Estimates from a network trained on simulations (not calculations)

We ran ML-DFT (r2SCAN) on Rh3Zn20Sc2La10 (P-3m1, trigonal) and found that its predicted bandgap is 0.0 eV.